Properties predicted by machine learning:

Calculations on amorphous GaAsSe (atomic ratio Ga:As:Se = 6:38:56) with ML-HSE06 (remark: a learned potential made the glass) yield a predicted gap without tail states of 2.1 eV.
With ML-r2SCAN, we obtain for the NbGe2/InAlAs2 (001) interface an interface energy of 1.2 J/m².
Calculations on YLuZn2S4 (C2/m) with ML-r2SCAN+U yield a bulk modulus of 60 GPa.
With ML-r2SCAN, we obtain for the NbN/ZnO (0001) interface an interface energy of -1.8 J/m².
Calculations on P63/mmc Ti2AlN(0001) on Pna21 CdP2(010) with ML-r2SCAN+rVV10 (remark: this method failed a lab check) yield a work of separation of 2.9 J/m².
With ML-r2SCAN with HSE06's shift, we obtain for amorphous Te-Si-Sb (15 at.% Si and 11 at.% Sb, balance Te) (remark: a learned potential made the glass; this method failed a lab check) a predicted Tauc gap of 0.8 eV.
Calculations on C6H14N4O6 (P21/c) with ML-r2SCAN+rVV10 yield a hole mass of 12 m_e.
With ML-HSE06, we obtain for Mg12HfV4O18 (P2/m) an electronic permittivity of 3.6.
Calculations on Sc17RuCr3S36 (P1) with ML-r2SCAN yield a bulk modulus of 64 GPa.
Calculations on the Si/GaAs interface on a (110) Ge substrate with ML-HSE06 with spin–orbit coupling (remark: this method failed a lab check) yield an electron barrier from the first layer into the second of 0.4 eV.
With ML-HSE06, we obtain for SnCuF6 (R-3) an electronic permittivity of 2.3.
With an ML model of the study of a defect (r2SCAN, against HSE06's band edges), we obtain for a substitutional tin impurity at the indium site (SnIn) in In6WO12 (R-3) (remark: further charges may be stable) a defect's formation energy in mid-gap, under the growth that favours it of -1.1 eV.
Calculations on Al3InGa8Ni8 (P4/nmm) with ML-r2SCAN yield a predicted band gap of 0.0 eV.
Calculations on the Y/AlSb (001) interface with ML-r2SCAN yield an interface energy of -1.9 J/m².
With ML-HSE06, we obtain for Ag3NbSeS3 (R3m) an electronic permittivity of 4.7.
With ML-r2SCAN, we obtain for the (130) surface of MgAl2O4 (Cmcm) an ionization energy of 5.7 eV.
With ML-r2SCAN+rVV10, we obtain for amorphous Si–Al–O–N (32.4 at.% Si, 5.7 at.% Al, 39 at.% O and 22.9 at.% N) (remark: a learned potential made the glass) a formation energy of -2.2 eV/atom.
Calculations on the orthorhombic Sr2Ge (001)/rhombohedral NaInS2 (10-14) heterojunction with ML-r2SCAN+rVV10 with HSE06 band edges yield a valence offset (film less substrate) of 2.5 eV.
Calculations on Ge10H20ClNO3 (Cc) with ML-r2SCAN+rVV10 yield a hole mass of 6 m_e.
With ML-r2SCAN with HSE06 band edges, we obtain for Ni2Si on AlGaN2(000-1) (remark: this method failed a lab check) an electron barrier of 1.8 eV.
Calculations on the YNiSi (001) surface (Pmmn) with ML-r2SCAN yield a surface energy of 1.2 J/m².
Calculations on Sc6N5 (C2/m) with ML-PBEsol yield a phonon-limited resistivity at 300 K of 16 μΩ cm.
Calculations on Sb(0001) on CaF2(111) (fluorite structure) with ML-r2SCAN+rVV10 (remark: this method failed a lab check) yield a work of separation of 0.2 J/m².
Calculations on the BiPO4 (101) surface (I4_1/a) with ML-r2SCAN+rVV10 yield a surface energy of 0.7 J/m².